Neural-network predictions for real and hypothetical materials (not first-principles results).

CaPt2Ga2 (space group I4/mmm) by ML-r²SCAN => vibrational free energy at 1000 K -455 meV/atom
GaSeS3 (space group P21/c) by ML-r2SCAN+rVV10 => vibrational free energy at 1000 K -372 meV/atom